ML-r2SCAN gives monoclinic KAsF₄ (P2₁, no. 4) a mean longitudinal optical phonon energy of 35.9 meV.
ML-r2SCAN gives triclinic CaEu(OH)₂Br₂ (P1̄, no. 2) a mean longitudinal optical phonon energy of 29.2 meV.
ML-r2SCAN+rVV10 and r2SCAN gives monoclinic Ba₆Ca₃Sn₃P₂S₁₇ (P2/m, no. 10) a mean longitudinal optical phonon energy of 25.4 meV.
ML-r2SCAN+rVV10 and r2SCAN predicts that hexagonal SrGe₃Se₄ (P6₃/mmc, no. 194) has a mean longitudinal optical phonon energy of 19.8 meV.
ML-r2SCAN gives tetragonal dysprosium orthoniobate (I4₁/amd, no. 141) a mean longitudinal optical phonon energy of 62.0 meV.
ML-r2SCAN gives orthorhombic ordered AgGe₀.₅Sn₀.₅S₂ (Pmn2₁, no. 31) a mean longitudinal optical phonon energy of 25.0 meV.
ML-r2SCAN gives triclinic RbBiIF₃ (P1̄, no. 2) a mean longitudinal optical phonon energy of 25.4 meV.
ML-r2SCAN+rVV10 and r2SCAN gives orthorhombic RbDyCdTe₃ (Cmcm, no. 63) a mean longitudinal optical phonon energy of 16.5 meV.
ML-r2SCAN predicts that Nd3V3B4O18 (P-3m1) has a mean longitudinal optical phonon energy of 61.7 meV.
ML-r2SCAN gives CaAu2(SO4)4 (C2/m) a mean longitudinal optical phonon energy of 55.7 meV.
ML-r2SCAN gives monoclinic Ba₂MgTeO₆ (P2₁/c, no. 14) a mean longitudinal optical phonon energy of 57.5 meV.
ML-r2SCAN predicts that tetragonal Tb₂CrO₃N (I4mm, no. 107) has a mean longitudinal optical phonon energy of 59.8 meV.
ML-r2SCAN+rVV10 and r2SCAN predicts that K2Ni3Se4 (Fddd) has a mean longitudinal optical phonon energy of 12.0 meV.
ML-r2SCAN gives rhombohedral YAl₃Ga₃BiO₁₂ (R3̄, no. 148) a mean longitudinal optical phonon energy of 65.3 meV.
ML-r2SCAN gives orthorhombic Y₂PdS₅ (Pnma, no. 62) a mean longitudinal optical phonon energy of 30.4 meV.
ML-r2SCAN gives triclinic KSr₂Si₃O₈(OH) (P1̄, no. 2) a mean longitudinal optical phonon energy of 54.1 meV.
ML-r2SCAN predicts that rhombohedral BeCdO₂ (R3̄m, no. 166) has a mean longitudinal optical phonon energy of 69.4 meV.
ML-r2SCAN+rVV10 and r2SCAN gives GeO (Pbcm) a mean longitudinal optical phonon energy of 63.7 meV.
ML-r2SCAN+rVV10 and r2SCAN predicts that orthorhombic BaLi₂HfS₄ (I222, no. 23) has a mean longitudinal optical phonon energy of 30.5 meV.
ML-r2SCAN+rVV10 and r2SCAN predicts that Ba9Y3In3Au2S21 (R-3c) has a mean longitudinal optical phonon energy of 28.0 meV.
ML-r2SCAN predicts that orthorhombic BaMgHg₂S₂O₂ (C222, no. 21) has a mean longitudinal optical phonon energy of 27.8 meV.
ML-r2SCAN gives RbK2TcO4 (I-42m) a mean longitudinal optical phonon energy of 31.4 meV.
ML-r2SCAN+rVV10 and r2SCAN gives SeLa2O6 (C2/c) a mean longitudinal optical phonon energy of 54.8 meV.
ML-r2SCAN gives cubic Tl₃PO₃ (I4̄3m, no. 217) a mean longitudinal optical phonon energy of 25.9 meV.
ML-r2SCAN+rVV10 and r2SCAN gives CaNd2Se4 (I-42d) a mean longitudinal optical phonon energy of 25.0 meV.
ML-r2SCAN+rVV10 and r2SCAN predicts that orthorhombic LaBiS₃ (Pnma, no. 62) has a mean longitudinal optical phonon energy of 29.5 meV.
ML-r2SCAN predicts that Sc4Si3O12 (P-1) has a mean longitudinal optical phonon energy of 76.4 meV.
ML-r2SCAN gives orthorhombic La₂AlSbO₇ (Imma, no. 74) a mean longitudinal optical phonon energy of 63.3 meV.
ML-r2SCAN predicts that BiIr2SbSe2 (P21) has a mean longitudinal optical phonon energy of 22.4 meV.
ML-r2SCAN predicts that KTlSb2I2F6 (C2/m) has a mean longitudinal optical phonon energy of 21.6 meV.
ML-r2SCAN gives NaIO4 (I41/a) a mean longitudinal optical phonon energy of 37.4 meV.
ML-r2SCAN+rVV10 and r2SCAN predicts that monoclinic KHgSbTe₃ (C2/c, no. 15) has a mean longitudinal optical phonon energy of 12.6 meV.